These calculated values have been blurred a little, so none is exact.

Our approximate r2SCAN (VASP, relaxed) estimate of the electron Schottky barrier shift ΔφBn for the P impurity occupying Si site 4 in atomic plane 2 of an amorphous Ni0.50(Si,Ge)0.50 contact to Si0.5Ge0.5 (sample 4, neighbouring atoms: 1 Ni, 2 Ge and 2 Si) is about -0.19 eV.
The short answer is that the approximate r2SCAN meta-GGA binding energy (> 0 is attractive) for C_O^{+4} + Ti_In^{+1} ⇌ (C_O–Ti_In)^{+5} for the C_O–Ti_In pair in bixbyite In2O3 (Ia-3, No. 206) (remark: the host may rearrange around C_O–Ti_In(+5); C_O–Ti_In(+5) may not be converged; the host may rearrange around C_O(+4)) is -0.90 eV.
Approximate HSE06 hybrid DFT puts the migration barrier in the (0 0 1) plane for Ni migration by the interstitial mechanism in AlN (P63mc, wurtzite, charge +2, unpaired electrons: 2) at 2.0 eV.
The value we adopt for the approximate PBE0 trap level Et − Ev (+4/+2) of the Va_O–Va_O pair in sinoite (Si2N2O) (remark: v_O–v_O(+4) may not be converged) is about 0.51 eV.
